Estimates for ideal, clean interfaces

| crystal | functional | remark | result |
|---|---|---|---|
| Fe$_{3}$Al(100) with a TiAl(110) overlayer | estimated r2SCAN+rVV10 | - | separation work 4.73 J m⁻² |
| CuAu(101) on a B-terminated ReB$_{2}$(0001) (rhenium diboride structure) substrate | estimated r2SCAN+rVV10 | this method has passed no lab check, and failed one on pairs that react | ideal work of separation (W$_{sep}$) 2.05 J m⁻² |
| Rb$_{2}$PtC$_{2}$(11-20) with a TaN(10-10) (P-62m) overlayer | estimated r2SCAN+rVV10 | this method failed a lab check: work of separation | separation work 1.52 J m⁻² |
| Fe$_{4}$N(111) with a ZrMo$_{2}$(111) overlayer | estimated r2SCAN+rVV10 | - | separation work 5.17 J m⁻² |
| Pm-3m ScPd3(110) on Cmcm BaPdS2(010) | estimated r2SCAN+rVV10 | this method failed a lab check: work of separation | separation work 1.69 J m⁻² |
| Fm-3m Ir(110) on P63/mmc Os(0001) | estimated r2SCAN+rVV10 | - | separation work 5.57 J m⁻² |
| Fm-3m Co(100) on Pnma Sb2S3(100) | estimated r2SCAN+rVV10 | this method failed a lab check: work of separation | separation work 2.2 J m⁻² |
| Zr(0001) on an YTaO$_{4}$(−111) (M′-fergusonite structure) substrate | estimated r2SCAN+rVV10 | this method failed a lab check: a work of adhesion's change between two substrates | ideal work of separation (W$_{sep}$) 2 J m⁻² |
| CoAl(110) on a TaB(101) (CrB structure) substrate | estimated r2SCAN+rVV10 | this method has passed no lab check, and failed one on pairs that react | ideal work of separation (W$_{sep}$) 3.86 J m⁻² |
| C2/c VS4(11-1) on P-3m1 TiS2(0001) | estimated r2SCAN+rVV10 | - | separation work 0.31 J m⁻² |
| Ir$_{3}$Ge$_{7}$(100) with a ZrC(100) overlayer | estimated r2SCAN+rVV10 | - | separation work 2.22 J m⁻² |
| Bi$_{2}$Al$_{4}$O$_{9}$(100) with a Bi$_{2}$O$_{2}$Se(103) overlayer | estimated r2SCAN+rVV10 | - | separation work 0.37 J m⁻² |